BiSc2Nb2Sn2 in R-3m
functional: ML-DFT-r2SCAN
N(E_F): 0.620 per eV per atom

GaCu4Pd5 in P4/mmm
functional: ML-DFT-r2SCAN
N(E_F): 0.250 per eV per atom

La12Co5Ru in C2/m
functional: ML-r2SCAN+rVV10
N(E_F): 0.85 per eV per atom

SrMnZnS4 in Imma
functional: ML-DFT-r2SCAN
N(E_F): 0.116 per eV per atom

Ga2CoRh8 in Immm
functional: ML-DFT-r2SCAN
N(E_F): 0.80 per eV per atom

LiLaSi2Ir4 in P6/mmm
functional: ML-DFT-r2SCAN
N(E_F): 0.388 per eV per atom

ScIO2 in R-3m
functional: ML-r2SCAN+U
N(E_F): 0.124 per eV per atom

Al3La9C6Br5 in Pmmn
functional: ML-DFT-r2SCAN
N(E_F): 0.261 per eV per atom

In4AuPt2 in Imm2
functional: ML-DFT-r2SCAN
N(E_F): 0.372 per eV per atom

Y2CN in P4/mmm
functional: ML-DFT-r2SCAN
N(E_F): 0.396 per eV per atom

Ca6CuNiBa2 in Fm-3m
functional: ML-DFT-r2SCAN
N(E_F): 0.660 per eV per atom

ZnCoMn2 in P4mm
functional: ML-DFT-r2SCAN
N(E_F): 0.380 per eV per atom

TaSrAsO in P4/nmm
functional: ML-DFT-r2SCAN
N(E_F): 0.371 per eV per atom

Ni9CrYB7 in Cmcm
functional: ML-DFT-r2SCAN
N(E_F): 0.445 per eV per atom

YGaTe2 in R-3m
functional: ML-r2SCAN+rVV10
N(E_F): 0.0282 per eV per atom

CaYMg6 in Amm2
functional: ML-DFT-r2SCAN
N(E_F): 0.682 per eV per atom

Zn6Cr5Ag4Pt5 in Fm-3m
functional: ML-DFT-r2SCAN
N(E_F): 0.267 per eV per atom

IrRu2Ti in P1
functional: ML-DFT-r2SCAN
N(E_F): 0.696 per eV per atom

Ni3NbN2 in Pm
functional: ML-DFT-r2SCAN
N(E_F): 0.419 per eV per atom

Tc4Li3Si in P4/mmm
functional: ML-DFT-r2SCAN
N(E_F): 0.606 per eV per atom

MoErLa5As8 in I4/mmm
functional: ML-r2SCAN+rVV10
N(E_F): 0.264 per eV per atom

MoNb2TiN5 in Cm
functional: ML-DFT-r2SCAN
N(E_F): 0.241 per eV per atom

Ca2Pd4Ge3Bi in P-4m2
functional: ML-DFT-r2SCAN
N(E_F): 0.443 per eV per atom

Mg2LaBa3 in P4mm
functional: ML-r2SCAN+rVV10
N(E_F): 0.92 per eV per atom

Ga3ZnPt12 in P4/mmm
functional: ML-DFT-r2SCAN
N(E_F): 0.76 per eV per atom

Pt4PdNi3Sr2 in P-4m2
functional: ML-DFT-r2SCAN
N(E_F): 0.670 per eV per atom

Ta6AlC4 in Cmcm
functional: ML-DFT-r2SCAN
N(E_F): 0.303 per eV per atom

Ga2Pd6Sb in P-62m
functional: ML-DFT-r2SCAN
N(E_F): 0.339 per eV per atom

Ga6Al3Nb3Mn3Ca2 in P1
functional: ML-DFT-r2SCAN
N(E_F): 0.418 per eV per atom

Ru7RhLa2 in P-4m2
functional: ML-DFT-r2SCAN
N(E_F): 0.98 per eV per atom

NiFe2Mn3Ge3 in Imm2
functional: ML-DFT-r2SCAN
N(E_F): 0.428 per eV per atom

ZnPd3Mg5 in P21/m
functional: ML-DFT-r2SCAN
N(E_F): 0.320 per eV per atom